# Learned estimates of DFT results for real and hypothetical materials

1. RaMgGaF7 (P2/c): ML-r2SCAN meta-GGA electronic contribution to the dielectric constant 2.27
2. Ti5Pt2Cu3In3Sn2 (Cm), (001) surface: ML-r2SCAN meta-GGA surface formation energy 1.64 J/m²
3. La2TiO5 (C2/c): ML-r2SCAN meta-GGA estimated E_gap 4.12 eV
4. Hf2TlCrBiB3O12 (P-1), interstitial O: ML-r2SCAN+rVV10 with HSE06 band edges (remark: further charges may be stable) (0/1+) CTL above the VBM 0.72 eV
5. LaB6(111)/TlSbTe2(10-14) stack: ML-r2SCAN+rVV10 with HSE06 band edges (remark: this method failed a lab check) electron Schottky barrier -0.18 eV
6. Fm-3m Pd(111) on C2/c Pd5B2(100): ML-r2SCAN+rVV10 (remark: this method failed a lab check) separation work 3.58 J/m²
7. FePbO2 (#76): ML-r2SCAN+rVV10 rigidity modulus 24.4 GPa
8. NaBa3Sm3Si6O20 (#107): ML-r2SCAN meta-GGA low-frequency dielectric constant 10.4